Estimated by a model fitted to DFT

We ran surrogate r2SCAN+rVV10 on L12 VIr3(110) on top of α-CdP2(100) (remark: this method failed a lab check: work of separation) and found that its work of separation W_sep is 2.78 J/m2.
When trigonal HfS2(0001) on top of cubic BP(111)B is calculated with surrogate r2SCAN+rVV10, the work of separation W_sep is 0.4 J/m2.
When tetragonal Mo5Ge3(100) on top of fcc Al(111) is calculated with surrogate r2SCAN+rVV10, the work of separation W_sep is 2.29 J/m2.
We ran surrogate r2SCAN+rVV10 on cubic LaAlO3(110) on top of marcasite-type OsSb2(110) and found that its work of separation W_sep is 0.62 J/m2.
We ran surrogate r2SCAN+rVV10 on I-42d CaGeN2(001) on P-3m1 SrMg2As2(0001) and found that its work of separation W_sep is 1.26 J/m2.
When Pm-3n V3Si(100) on Pnma Co2Si(001) is calculated with surrogate r2SCAN+rVV10, the work of separation W_sep is 4.41 J/m2.
We ran surrogate r2SCAN+rVV10 on bcc Nb(110) on top of monoclinic Nb6C5(021) and found that its work of separation W_sep is 4.14 J/m2.
When Sn(100)/lithiophosphate-type Li3PO4(010) is calculated with surrogate r2SCAN+rVV10 (remark: this method failed a lab check: a work of adhesion's change between two substrates), the work of separation W_sep is 0.34 J/m2.